Approximate values from a learned model for possibly hypothetical materials

When the (001) facet of LiSm2YTe5 (space group Immm) is calculated with ML-r²SCAN+rVV10 (remark: 4f levels left out), the VBM depth below vacuum is 5.08 eV.
We ran ML-r²SCAN+rVV10 on CuPd(110) on HfO2(100) (polar orthorhombic hafnia structure) (remark: this method failed a lab check) and found that its interface separation energy is 1.29 J/m^2.
We ran ML-r²SCAN with HSE06's shift on La0.64Ta0.36O1.86 glass (remark: a learned potential made the glass; this method failed a lab check) and found that its predicted optical gap E_opt from Tauc extrapolation is 5.13 eV.
When migration of the C vacancy in HfC (space group Fm-3m) (path: the easiest) is calculated with ML-r²SCAN on a learned potential's paths, the migration barrier E_m is 4.73 eV.
When GaB4As5 (space group I-4) is calculated with ML-r²SCAN+rVV10, the shear modulus G is 109 GPa.
We ran ML-DFT (r2SCAN) on the (130) facet of LaMgGaTe4 (space group I222) and found that its γ_surf is 0.35 J/m^2.
We ran ML-hybrid DFT (HSE06) on BaMgVF6 (space group P-31c) and found that its electronic contribution to the dielectric constant is 2.06.
When amorphous As40Ge26Se34 is calculated with ML-r²SCAN+rVV10 (remark: a learned potential made the glass), the density is 4.63 g/cm3.
When the (110) surface of Pb4RuNbO8 (space group Cmmm) is calculated with ML-DFT (r2SCAN), the VBM depth below vacuum is 3.58 eV.
When Na3LiCo4C4 (space group P4/mmm) is calculated with ML-DFT (r2SCAN), the compression modulus is 77 GPa.
We ran ML-DFT (r2SCAN) on amorphous N72Al28 oxynitride with 11% N (remark: a learned potential made the glass) and found that its static dielectric constant ε_0 is 6.50.
We ran ML-r²SCAN+rVV10 with HSE06 band edges on 1L-WSe2 on a Sb(01-12) electrode (remark: this method failed a lab check) and found that its n-type SBH is 0.75 eV.
We ran ML-r²SCAN with HSE06 band edges on the β-Ga2O3(100)–YSn3 interface (remark: this method failed a lab check) and found that its n-type SBH is 0.28 eV.
We ran ML-HSE06 on a learned potential's paths on migration of the O vacancy in Sr2Zn3O5 (space group Cmmm) (ion charge: -2, path: the easiest) and found that its migration barrier E_m is 0.69 eV.
When Cu3SnO4 (space group Pmn21) is calculated with ML-r²SCAN+rVV10, the predicted VBM–CBM gap is 0.00 eV.
When the (2-1-13) facet of ScTa3N6 (space group R3) is calculated with ML-DFT (r2SCAN), the γ_surf is 1.63 J/m^2.